Within ML-r2SCAN+rVV10, amorphous Zn10Ge12Se78 (remark: a learned potential made the glass) is found to have a modulus of elasticity in tension of 15.8 GPa. Within ML-r2SCAN+rVV10, Mg2 Sb2 Sr1 (No. 164) (remark: without LO-TO splitting) is found to have a highest phonon wavenumber at q = 0 (without LO–TO splitting) of 245 cm⁻¹. Pbcn W2C(010) on Im-3m Ta(110) was studied in ML-r2SCAN+rVV10 (remark: this method failed a lab check), where its W_sep equals 5.56 J m-2. Within ML-r2SCAN+rVV10, the (01-18) surface of InSnBi (R3m) is found to have an E_vac − E_F of 4.08 eV.